Mg5S2 (R-3m) was studied in ML-DFT (r2SCAN), where its plasma frequency ω_p equals 4.4 eV.

Ca3Ti2Sc (Immm) was studied in ML-DFT (r2SCAN), where its electrical resistivity at 300 K equals 95 micro-ohm cm.

A neutral O vacancy in CrLiRbO4 (P6_3) (O-rich conditions) was studied in ML-DFT (r2SCAN), where its ΔE_f equals 3.9 eV.

Within ML-r²SCAN with HSE06's shift, amorphous Ta62Ti20Zr12W6 oxide (remark: a learned potential made the glass; this method failed a lab check) is found to have a predicted optical band gap E_g from the Tauc plot of 4.3 eV.

Within ML-DFT (r2SCAN), CaLaAl7Fe5Ge (Amm2) is found to have a modulus of rigidity (G) of 62 GPa.

Within ML-DFT (r2SCAN), Sm5Lu3O12 (I2_12_12_1) (remark: 4f levels left out) is found to have a predicted electronic band gap of 4.2 eV.

Fe(110) on C(111) (diamond structure) was studied in ML-r²SCAN+rVV10 (remark: this method failed a lab check), where its work of separation (WoS) equals 2.5 J/m2.

Cd24Zn3Ca3Ge2Se16S16 (C2/c) was studied in ML-hybrid DFT (HSE06), where its predicted electronic band gap equals 1.5 eV.